- Ba2Ir3Zr2O12 (space group P-1, No. 2): ML-DFT-r2SCAN bulk elastic modulus 120 GPa
- Zn2ScTe4 (space group R-3m): ML-DFT-HSE06 estimated VBM–CBM gap 0.0 eV